Formula & Symmetry & Method & Electron effective mass m* [mₑ] \\
\hline
C$_7$H$_{24}$NNaO$_5$S$_2$ & P$\bar{1}$ & ML-r2SCAN+rVV10 & 2.63 \\
Ba$_2$LaScTi$_2$O$_9$ & P$\bar{1}$ & ML-r2SCAN+U & 1.02 \\
Cs3Al7Se12 & Cm & ML-r2SCAN+rVV10 & 0.39 \\
CsRbB6O10 & C2 & ML-r²SCAN & 0.59 \\